At the ML-HSE06 level, BaCa(O2)2 in #123 shows a predicted bandgap of 4.00 eV.
According to ML-HSE06, Rb2NiWS4 in Fddd has a predicted bandgap of 1.93 eV.
At the ML-HSE06 level, LiCr2FeRe2F19 in #4 shows a predicted bandgap of 2.17 eV.
According to ML-HSE06, ScVSbO6 in #15 has a predicted bandgap of 2.70 eV.
According to ML-HSE06, strontium dichloride (SrCl2) in #155 has a predicted bandgap of 6.63 eV.
According to ML-HSE06, CsPbVO4 in #11 has a predicted bandgap of 4.58 eV.
At the ML-HSE06 level, HfTi2Ni9 in P4/mmm shows a predicted bandgap of 0.00 eV.
According to ML-HSE06, Na3ScIn2N4 in #44 has a predicted bandgap of 1.69 eV.